Approximate values from a learned model for possibly hypothetical materials (not simulated directly)

CdGaCl4 (P-1); ML-r2SCAN + SOC; conduction spin splitting: 0.0 meV
Cl2HgMn (R-3m, #166); ML-r2SCAN + SOC; conduction spin splitting: 0.0 meV
F4PdTl2 (R3, #146); ML-r2SCAN + SOC; conduction spin splitting: 16.2 meV
Se11H10P2O3 (P21/m); ML-r2SCAN + SOC; conduction spin splitting: 0.0 meV
F6MgZn2 (P-31m, #162); ML-r2SCAN + SOC; conduction spin splitting: 0.0 meV
Ga13RbSr3Te23 (P-1, #2); ML-r2SCAN + SOC; conduction spin splitting: 0.0 meV
Mg(SCN)2·4H2O (P21/c, #14); ML-r2SCAN + SOC; conduction spin splitting: 0.0 meV
LaCuMo2O8 (P1); ML-r2SCAN + SOC; conduction spin splitting: 5.5 meV
Ca3Mn3(AsO4)4 (P21/c); ML-r2SCAN + SOC; conduction spin splitting: 0.0 meV
Cl6GeNb3S (P3m1, #156); ML-r2SCAN + SOC; conduction spin splitting: 0.4 meV
ClH11N2O3Si16 (P-1, #2); ML-r2SCAN + SOC; conduction spin splitting: 0.0 meV
Cs2Ra3H6Cl22 (P2); ML-r2SCAN + SOC; conduction spin splitting: 0.1 meV
O6SbTlW (Ima2, #46); ML-r2SCAN + SOC; conduction spin splitting: 42.2 meV
ClI2Pm (Cmcm, #63); ML-r2SCAN + SOC; conduction spin splitting: 0.0 meV
AgBaAuF6 (P42nm); ML-r2SCAN + SOC; conduction spin splitting: 3.5 meV
MgO13Sc2SeZr3 (C2/c, #15); ML-r2SCAN + SOC; conduction spin splitting: 0.0 meV
Cl8IrLaLi2 (P1, #1); ML-r2SCAN + SOC; conduction spin splitting: 10.4 meV
Cu2O3Po (Cmme, #67); ML-r2SCAN + SOC; conduction spin splitting: 0.0 meV
LaNaO6ScTa (C2/m, #12); ML-r2SCAN + SOC; conduction spin splitting: 0.0 meV
H4Hf6O3Se12Si (P4, #75); ML-r2SCAN + SOC; conduction spin splitting: 0.3 meV
As2Br2Ge16H26O16 (P-1, #2); ML-r2SCAN + SOC; conduction spin splitting: 0.0 meV
C6H10Cl2P2 (P-1, #2); ML-r2SCAN + SOC; conduction spin splitting: 0.0 meV
BrO3RbTe (P21/m, #11); ML-r2SCAN + SOC; conduction spin splitting: 0.0 meV
BiDyO3 (R3m, #160); ML-r2SCAN + SOC; conduction spin splitting: 115.8 meV
IInO6Ra (P-1, #2); ML-r2SCAN + SOC; conduction spin splitting: 0.0 meV
LiOTl (P4/nmm, #129); ML-r2SCAN + SOC; conduction spin splitting: 0.0 meV
C20H10In2O18 (P-1, #2); ML-r2SCAN + SOC; conduction spin splitting: 0.0 meV
AlCsF6Zn (Imma, #74); ML-r2SCAN + SOC; conduction spin splitting: 0.0 meV
Rb3GaH6 (Cmc21); ML-r2SCAN + SOC; conduction spin splitting: 0.1 meV
CaNb2O9Sr3 (P-3m1, #164); ML-r2SCAN + SOC; conduction spin splitting: 0.0 meV
Au4Ba4GaSb3Te12 (P-1, #2); ML-r2SCAN + SOC; conduction spin splitting: 0.0 meV
CaInO5Ta (C2/c, #15); ML-r2SCAN + SOC; conduction spin splitting: 0.0 meV